1. a-Al₀.₃₈Si₀.₃₇Y₀.₂₅O₁.₀₂₆N₀.₄₄: ML-r2SCAN (remark: a learned potential made the glass) formation energy E_f -2.61 eV per atom
2. GaAs₁₋ₓSbₓ (x = 0.125)/In₀.₄₃₇₅Al₀.₁₈₇₅Ga₀.₃₇₅As, pseudomorphic on In₀.₈₇₅Al₀.₁₂₅As(001): ML-HSE06 + spin-orbit coupling (remark: this method failed a lab check) conduction band offset (In₀.₄₃₇₅Al₀.₁₈₇₅Ga₀.₃₇₅As relative to GaAs₀.₈₇₅Sb₀.₁₂₅) 0.07 eV